Properties predicted by machine learning for materials that may not exist

a crystalline Hf₃MgC₄/amorphous HfO₂ stack, interfacial oxygen 4.5 nm⁻² was studied in ML-r2SCAN (remark: a learned potential made the glass), where its work of separation with slabs frozen at the interface geometry equals 3.63 J/m².
a ZrAu/amorphous SiO₂ stack was studied in ML-r2SCAN (remark: a learned potential made the glass), where its work of separation with slabs frozen at the interface geometry equals 1.34 J/m².
Within ML-r2SCAN, a MnGa/amorphous Al₂O₃ stack (remark: a learned potential made the glass) is found to have a work of separation with slabs frozen at the interface geometry of 0.59 J/m².
a Hf₃Be/amorphous HfO₂ stack was studied in ML-r2SCAN (remark: a learned potential made the glass), where its work of separation with slabs frozen at the interface geometry equals 3.87 J/m².
Mo3Sr on amorphous Al2O3 was studied in ML-r2SCAN (remark: a learned potential made the glass), where its work of separation with slabs frozen at the interface geometry equals 2.11 J/m².
Within ML-r2SCAN, AuRu on amorphous ZrO2 (remark: a learned potential made the glass) is found to have a work of separation with slabs frozen at the interface geometry of 0.64 J/m².
crystalline MgMo on amorphous Al2O3 with 7 O/nm² between them was studied in ML-r2SCAN (remark: a learned potential made the glass), where its work of separation with slabs frozen at the interface geometry equals 2.55 J/m².
Within ML-r2SCAN, a Pd₃Ir/amorphous ZrO₂ stack (remark: a learned potential made the glass) is found to have a work of separation with slabs frozen at the interface geometry of 1.27 J/m².
Tl3W on amorphous HfO2 was studied in ML-r2SCAN (remark: a learned potential made the glass), where its work of separation with slabs frozen at the interface geometry equals 0.44 J/m².
Within ML-r2SCAN, a largely disordered Pb₃Ru/amorphous HfO₂ stack, interfacial oxygen 2 nm⁻² (remark: a learned potential made the glass) is found to have a work of separation with slabs frozen at the interface geometry of 1.22 J/m².
a largely disordered Zr₃Pt/amorphous HfO₂ stack, interfacial oxygen 4.5 nm⁻² was studied in ML-r2SCAN (remark: a learned potential made the glass), where its work of separation with slabs frozen at the interface geometry equals 3.87 J/m².
an In₃Hf/amorphous Al₂O₃ stack was studied in ML-r2SCAN (remark: a learned potential made the glass), where its work of separation with slabs frozen at the interface geometry equals 0.63 J/m².
Within ML-r2SCAN, AlW on amorphous ZrO2 (remark: a learned potential made the glass) is found to have a work of separation with slabs frozen at the interface geometry of 2.31 J/m².
Within ML-r2SCAN, a Hf/amorphous SiO₂ stack (remark: a learned potential made the glass) is found to have a work of separation with slabs frozen at the interface geometry of 3.22 J/m².
a Pd₃W/amorphous HfSiO₄ stack, interfacial oxygen 2 nm⁻² was studied in ML-r2SCAN (remark: a learned potential made the glass), where its work of separation with slabs frozen at the interface geometry equals 1.12 J/m².
a Co₃Ga/amorphous Al₂O₃ stack, interfacial oxygen 4.5 nm⁻² was studied in ML-r2SCAN (remark: a learned potential made the glass), where its work of separation with slabs frozen at the interface geometry equals 2.04 J/m².
Within ML-r2SCAN, a BiPd/amorphous Al₂O₃ stack, interfacial oxygen 4.5 nm⁻² (remark: a learned potential made the glass) is found to have a work of separation with slabs frozen at the interface geometry of 1.83 J/m².
a Mo₃Ca/amorphous Al₂O₃ stack, interfacial oxygen 7 nm⁻² was studied in ML-r2SCAN (remark: a learned potential made the glass), where its work of separation with slabs frozen at the interface geometry equals 2.28 J/m².
a Hf₃Ca/amorphous Al₂O₃ stack, interfacial oxygen 4.5 nm⁻² was studied in ML-r2SCAN (remark: a learned potential made the glass), where its work of separation with slabs frozen at the interface geometry equals 2.78 J/m².
Within ML-r2SCAN, a crystalline TaTiN₂/amorphous HfO₂ stack, interfacial oxygen 7 nm⁻² (remark: a learned potential made the glass) is found to have a work of separation with slabs frozen at the interface geometry of 4.74 J/m².
Within ML-r2SCAN, a crystalline IrW/amorphous ZrO₂ stack, interfacial oxygen 7 nm⁻² (remark: a learned potential made the glass) is found to have a work of separation with slabs frozen at the interface geometry of 2.60 J/m².
a GaTi/amorphous HfO₂ stack was studied in ML-r2SCAN (remark: a learned potential made the glass), where its work of separation with slabs frozen at the interface geometry equals 2.26 J/m².
a crystalline Ti₃PbN₄/amorphous Al₂O₃ stack was studied in ML-r2SCAN (remark: a learned potential made the glass), where its work of separation with slabs frozen at the interface geometry equals 1.14 J/m².
Within ML-r2SCAN, an Au₃La/amorphous ZrO₂ stack (remark: a learned potential made the glass) is found to have a work of separation with slabs frozen at the interface geometry of 2.17 J/m².